A fitted model's guesses:

[ML-DFT (r2SCAN)] Y2CuSi (space group Fm-3m, #225), (110) face: workfunction = 3.28 eV
[ML-HSE06 + SOC] InAs/In0.375Al0.3125Ga0.3125As heterostructure grown on In0.6875Ga0.3125As(001) (remark: this method failed a lab check): CBO (In0.375Al0.3125Ga0.3125As − InAs) = 0.47 eV
[ML-r2SCAN with HSE06 band edges] LaOs2 on GaAs (001) (remark: this method failed a lab check): n-type SBH = 0.36 eV
[ML-r2SCAN+rVV10] WNBr3 (space group P3m1, #156): shear modulus μ = 15.1 GPa